ML-r2SCAN gives Y₇ZnGeIr₂Pd₂ (I4/mcm, no. 140) an estimated Eg of 0.00 eV.

ML-r2SCAN gives NdLaO₃ (Ibca, no. 73) (300 K) a monoisotopic lattice thermal conductivity of 5.9 W/mK.

ML-r2SCAN predicts that a neutral vacancy on the Bi sublattice in LiBiKO₆ (P3̄1c, no. 163) (at the Bi-rich extreme) has a formation enthalpy of 4.68 eV.

ML-r²SCAN+rVV10 gives a (001) slab of iridium(IV) fluoride (IrF₄) (I4/mmm, no. 139) a VBM depth below vacuum of 8.29 eV.

ML-r²SCAN+rVV10 gives the Sn(100)/single-layer WSSe (S side down) contact an energy per unit area to separate the interface into unrelaxed slabs of 0.39 J m-2.

ML-r2SCAN predicts that the SnCdNi₆N₂ (211) surface (Fm3̄m, no. 225) has a work function φ of 4.64 eV.

ML-r²SCAN+D3 gives amorphous Ga₁₃Si₄₇As₄₀ (remark: a learned potential made the glass) an energy of formation of -0.36 eV atom⁻¹.

ML-r2SCAN gives a neutral vacancy on the N sublattice in Ga₃YN₄ (Pmmm, no. 47) (at the N-rich extreme) a formation enthalpy of 1.05 eV.